Rough figures, taken from calculations and perturbed at random.

Checked the approximate r2SCAN meta-GGA metastable E(+1/+2) - E_VBM for the H_i–P_Si complex in 4H-SiC and got 1.60 eV.
The metastable E(-2/-1) - E_VBM that approximate r2SCAN meta-GGA assigns to the V_In–F_O complex in bixbyite In2O3 is 0.92 eV.
Density functional theory with approximate HSE06 hybrid DFT puts the metastable E(+1/+2) - E_VBM for the V_O–B_Be complex in bromellite (BeO) (remark: B_Be–v_O can rearrange into a lower defect) at about 3.30 eV.
Within the approximate r2SCAN meta-GGA approximation, the metastable E(+5/+6) - E_VBM for the W_Hf–S_O complex in monoclinic HfO2 (P2_1/c) (remark: S_O–W_Hf(+6) may not be converged; the host may rearrange around S_O–W_Hf(+6); a level of S_O–W_Hf may be missing) takes the value about 0.64 eV.
For a system consisting of the Ga_Zr–Cl_O complex in monoclinic ZrO2 (P2_1/c), the approximate HSE06 hybrid DFT metastable E(+2/+3) - E_VBM is 1.0 eV.
With approximate HSE06 hybrid DFT, the metastable E(+3/+4) - E_VBM for N on O's site in ZrSiO4 (I41/amd) (remark: the host may rearrange around N_O(+4)) is about 1.24 eV.
Turning to the Sc_Hf–Al_Hf complex in monoclinic HfO2 (P2_1/c), the approximate HSE06 hybrid DFT metastable E(-2/-1) - E_VBM amounts to 1.51 eV.
Using approximate r2SCAN meta-GGA, we find that the metastable E(+4/+5) - E_VBM for Ca on Hf's site next to S on O's site in monoclinic HfO2 (P21/c) (remark: Ca_Hf–S_O(+4) may not be converged) is -1.01 eV.
In this work, the metastable E(0/+1) - E_VBM for the V_P–C_P complex in zinc-blende InP at the approximate HSE06 hybrid DFT level is 0.38 eV.
With exchange and correlation described by approximate r2SCAN meta-GGA, the metastable E(0/+1) - E_VBM for the O_i–H_i complex in beta-Si3N4 is -0.1 eV.
Approximate r2SCAN meta-GGA metastable E(-2/-1) - E_VBM for the C_O–Al_Si complex in alpha-quartz SiO2 (P3_221) (remark: Al_Si–C_O(-1) is lower with its parts further apart): 5.59 eV.
